| formula | symmetry | functional | transverse acoustic velocity [km s⁻¹] |
|---|---|---|---|
| CaBiN | Pccm | ML-r2SCAN+rVV10 | 1.90 |
| CrP2S6 | R3 | ML-DFT-r2SCAN | 2.32 |
| Y4MgFeCo3Ir9 | P-1 | ML-DFT-r2SCAN | 2.36 |
| Ba3Mg2Ti | P-3m1 | ML-DFT-r2SCAN | 1.75 |
| SrBi2Al2O7 | P-1 | ML-DFT-r2SCAN | 2.11 |
| Ca6Zn5Ag6Rh | Pmmm | ML-DFT-r2SCAN | 1.94 |
| SmGaSe2 | Cm | ML-r2SCAN+rVV10 | 2.49 |
| Nb2VTe4 | C2/m | ML-DFT-r2SCAN | 2.39 |
| Sr2CaAgN | P4/mmm | ML-r2SCAN+rVV10 | 2.43 |
| Fe2Ni3Zn | P4/mmm | ML-DFT-r2SCAN | 3.01 |
| LaNiPdGaP | P4/nmm | ML-DFT-r2SCAN | 2.56 |
| SrAuFe2Al | Imm2 | ML-DFT-r2SCAN | 2.10 |
| Ca12Y6Mg15AgPt2 | Pmmm | ML-DFT-r2SCAN | 2.43 |
| La6GeSn5 | Immm | ML-DFT-r2SCAN | 1.94 |
| Al4Ga8OsAu3SeO3 | P-3m1 | ML-DFT-r2SCAN | 2.18 |
| Ti3AuCr | Pm-3m | ML-DFT-r2SCAN | 2.88 |
| Sc3Zr2Ag3 | Immm | ML-DFT-r2SCAN | 2.21 |
| MoO(As2O7) | C2/m | ML-r2SCAN+rVV10 | 2.98 |
| alpha-Cu(H2PO2)2 | - | ML-r2SCAN+rVV10 | 2.19 |
| HfLi4In | C2/m | ML-DFT-r2SCAN | 2.25 |
| WRh2Cu | P4/mmm | ML-DFT-r2SCAN | 2.79 |
| Zr7NiGe2C6 | P6_3/mmc | ML-DFT-r2SCAN | 4.30 |
| AgPd6Si4 | P4_2/nmc | ML-DFT-r2SCAN | 2.24 |
| SrMoF5 | P2_1/c | ML-r2SCAN+U | 2.19 |